Estimated by a model fitted to DFT

formula  functional  remark  work of separation [J/m²]
cubic LaS(100)/cubic YZn(110)  ML-estimated r2SCAN+rVV10  -  1.2
P63/mmc Zr(0001) on P42/m La2Pd2O5(100)  ML-estimated r2SCAN+rVV10  this method failed a lab check: work of separation  4.6